Neural-network predictions for materials that may not exist.

## a-Al0.89Ge0.11O1.555
ML-r2SCAN with HSE06's shift results
remark: a learned potential made the glass; this method failed a lab check
predicted optical gap E_opt from Tauc extrapolation: 4.99 eV

## Ni2CoH16Br7N5 in P-1
ML-r2SCAN+U+rVV10 results
bulk modulus: 21.1 GPa

## Au6Pt6Ag2Cu2Mg5La in Fmmm
ML-DFT (r2SCAN) results
bulk modulus: 133 GPa

## K3TlS2O8 in P-3m1, V_O center
ML-hybrid DFT (HSE06) results
remark: further charges may be stable
ε(0/1+) − E_v: 1.48 eV

## hexagonal NbN(10-10)/cubic BAs(110)
ML-r2SCAN+rVV10 results
remark: this method failed a lab check
work of separation (WoS): 1.14 J/m2

## GaPdBa2 in P21/m
ML-DFT (r2SCAN) results
shear modulus G: 7.4 GPa

## Ga8Al4As9P3 in Pmm2, P_i center
ML-hybrid DFT (HSE06) results
remark: further charges may be stable
ε(0/1+) − E_v: 0.62 eV

## junction between AlAs1−xPx (x = 0.5625) and GaAs1−xSbx (x = 0.375), (001) orientation, at the in-plane lattice constant of InP
ML-HSE06 with spin–orbit coupling results
remark: this method failed a lab check
electron barrier from AlAs0.4375P0.5625 into GaAs0.625Sb0.375: 0.05 eV

## a-Ge0.28Te0.49Se0.23
ML-r2SCAN with HSE06's shift results
remark: a learned potential made the glass; this method failed a lab check
predicted optical gap E_opt from Tauc extrapolation: 0.78 eV

## ScZr3C3N in P63/mmc, (10-10)-oriented surface
an ML model of the study of adsorption in HSE06 (starting from r2SCAN's structures) results
energy of oxygen adsorption with the Heyd–Scuseria–Ernzerhof (HSE06) functional: -1.38 eV

## Cmce P(010) on P4/nmm TmOI(001)
ML-r2SCAN+rVV10 with HSE06 band edges results
remark: 4f levels left out
hole barrier from P into TmOI: 2.12 eV

## junction between In0.1875Ga0.8125As0.3125Sb0.6875 and In0.1875Al0.8125As0.5625Sb0.4375, (001) orientation, at the in-plane lattice constant of InP
ML-HSE06 with spin–orbit coupling results
remark: this method failed a lab check
electron barrier from In0.1875Ga0.8125As0.3125Sb0.6875 into In0.1875Al0.8125As0.5625Sb0.4375: 0.43 eV